# Approximate values from a learned model for known or invented materials (not first-principles results)

With ML-r²SCAN, we obtain for orthorhombic RbLiGd2S4 [#63] a total (electronic + ionic) dielectric constant of 12.6.
With ML-r2SCAN+rVV10, we obtain for monoclinic Ag2MgSiS4 [#7] a total (electronic + ionic) dielectric constant of 7.6.
With ML-PBEsol+U, we obtain for Ti5Ir2O12 [C2/m] a total (electronic + ionic) dielectric constant of 43.6.
Calculations on monoclinic beryllium metaphosphate (BeP2O6) [#15] with ML-r2SCAN+U and HSE06 yield a total (electronic + ionic) dielectric constant of 4.91.
Calculations on InPa3N6 [P41] with ML-r2SCANh yield a total (electronic + ionic) dielectric constant of 37.6.
With ML-r2SCAN and r2SCAN+rVV10, we obtain for monoclinic KErP2S7 [#14] a total (electronic + ionic) dielectric constant of 8.3.
With ML-r2SCANh, we obtain for rhombohedral SrCa8As6 [#148] a total (electronic + ionic) dielectric constant of 13.6.
With ML-r²SCAN, we obtain for monoclinic HfSnO4 [#13] a total (electronic + ionic) dielectric constant of 15.8.
With ML-r²SCAN, we obtain for orthorhombic TiTe2F12 [#58] a total (electronic + ionic) dielectric constant of 8.8.
With ML-r²SCAN, we obtain for monoclinic MnZn12Sb3Se6Br5 [#4] a total (electronic + ionic) dielectric constant of 9.8.
With ML-r2SCAN+rVV10, we obtain for monoclinic K3Na3Bi2I12 [#11] a total (electronic + ionic) dielectric constant of 9.8.
Calculations on MnCr2UO8 [Cmmm] with ML-r2SCAN+U and HSE06 yield a total (electronic + ionic) dielectric constant of 18.0.
With ML-r²SCAN, we obtain for tetragonal SrThV2O8 [#119] a total (electronic + ionic) dielectric constant of 12.2.
With ML-PBEsol+U, we obtain for trigonal LaYIrO6 [#163] a total (electronic + ionic) dielectric constant of 26.1.
Calculations on orthorhombic BaCu(GeO3)F2 [#57] with ML-r2SCAN and HSE06 yield a total (electronic + ionic) dielectric constant of 10.4.
With ML-r²SCAN, we obtain for K3Au2O3 [I41/a] a total (electronic + ionic) dielectric constant of 8.0.
With ML-r2SCAN and r2SCAN+rVV10, we obtain for trigonal CdInPS [#156] a total (electronic + ionic) dielectric constant of 10.5.
With ML-r2SCAN and HSE06, we obtain for Ca3CdTe4 [P-43m] a total (electronic + ionic) dielectric constant of 6.9.
Calculations on monoclinic Sr2AcUO6 [#14] with ML-r2SCAN+U yield a total (electronic + ionic) dielectric constant of 19.8.
With ML-r2SCAN+U and HSE06, we obtain for Rb8Fe2O7 [P21/c] a total (electronic + ionic) dielectric constant of 9.5.
Calculations on monoclinic Li2CrVS4 [#12] with ML-r2SCAN and r2SCAN+rVV10 yield a total (electronic + ionic) dielectric constant of 18.7.
Calculations on orthorhombic InAl2As3 [#36] with ML-r²SCAN yield a total (electronic + ionic) dielectric constant of 11.4.
With ML-r²SCAN, we obtain for monoclinic Cu2MgSiSe2S2 [#5] a total (electronic + ionic) dielectric constant of 8.7.
Calculations on AcSiNbO6 [P-31c] with ML-PBE0 yield a total (electronic + ionic) dielectric constant of 21.2.
Calculations on M-type ytterbium tantalate with ML-r2SCAN and HSE06 yield a total (electronic + ionic) dielectric constant of 18.6.
Calculations on monoclinic MgMn6ZnPd2Pt4O20 [#14] with ML-r2SCAN+U and HSE06 yield a total (electronic + ionic) dielectric constant of 13.6.
Calculations on monoclinic ZnRu2O6 [#9] with ML-r2SCAN+U and PBEsol+U yield a total (electronic + ionic) dielectric constant of 47.8.
Calculations on tetragonal Li2IClO8 [#140] with ML-r²SCAN yield a total (electronic + ionic) dielectric constant of 9.4.
With ML-r2SCAN and PBEsol+U, we obtain for Cd5CaSe6 [C2/m] a total (electronic + ionic) dielectric constant of 29.2.
Calculations on tetragonal Li2CuP4O12 [#119] with ML-r2SCAN and HSE06 yield a total (electronic + ionic) dielectric constant of 5.47.
Calculations on monoclinic SrHf(AsO4)2 [#15] with ML-r²SCAN yield a total (electronic + ionic) dielectric constant of 10.8.
Calculations on monoclinic BaInScZrO6 [#11] with ML-LDA yield a total (electronic + ionic) dielectric constant of 20.4.